Please note that all values here are machine-learned estimates of the indicated method's results, not actual calculations or measurements. Some random noise has been added.

For reference, the surrogate HSE06 neutral binding energy (referenced to the two isolated neutral defects, positive if pairing is favoured) for an adsorbed Ni atom and In at a site normally held by Te in adjacent positions in the monolayer MoTe2 lattice is about 1.3 eV.
Method: surrogate HSE06; property: capture energy (drop in energy on adding one neutral interstitial to the neutral cluster); structure: the Fe interstitial held at a vacancy with three Sn on neighbouring lattice sites in germanium; value: 2.32 eV.
In the case of one Li atom in place of a host Si atom adjacent to the vanadium interstitial in SiGe, ordered as zinc blende (the real alloy is random), the pair binding energy (neutral charge states, negative if unbound) from surrogate HSE06 is about 2.4 eV.
In this work, the pair binding energy (neutral charge states, negative if unbound) for the first-neighbour pair formed by Ru substituting for Si and a single As atom replacing Si in SiGe, ordered as zinc blende (the real alloy is random) at the surrogate HSE06 level is about 1.0 eV.
